Surrogate-model predictions

VN(100) on CuNbO₃(110) / estimated r²SCAN+rVV10 (remark: this method failed a lab check: work of separation) / ideal work of separation: 1.07 J m⁻²
Hf₅Ge₃(0001) on InSe(0001) [P-6m2] / estimated r²SCAN+rVV10 (remark: this method failed a lab check: work of separation) / ideal work of separation: 2.02 J m⁻²
V₈N(100) on ScPdSb(100) / estimated r²SCAN+rVV10 (remark: this method failed a lab check: work of separation) / ideal work of separation: 2.84 J m⁻²
TiH₂(101) on ZnCN₂(110) / estimated r²SCAN+rVV10 (remark: this method failed a lab check: work of separation) / ideal work of separation: 0.77 J m⁻²
Nb₄O₅(101) on Fe(110) / estimated r²SCAN+rVV10 / ideal work of separation: 2.37 J m⁻²
KHgF₃(110) on SnO₂(110) / estimated r²SCAN+rVV10 / ideal work of separation: 1.66 J m⁻²
Ag(001) on Ta2O5(110) (B-type pentoxide structure) / estimated r²SCAN+rVV10 (remark: this method failed a lab check: a work of adhesion's change between two substrates) / ideal work of separation: 0.82 J m⁻²
Pbcn Mo2C(010) on P4/mmm CoPt(101) / estimated r²SCAN+rVV10 / ideal work of separation: 4.28 J m⁻²